Calculated results with some random noise added

baddeleyite-type HfO2, Al on Hf's site next to Sr on Hf's site by approximate HSE06 => equilibrium binding energy at mid-gap 0.4 eV
wurtzite GaN (space group P63mc), Be_Ga substitution next to Fe on the Ga site by approximate HSE06 => binding energy of the -2 complex -0.3 eV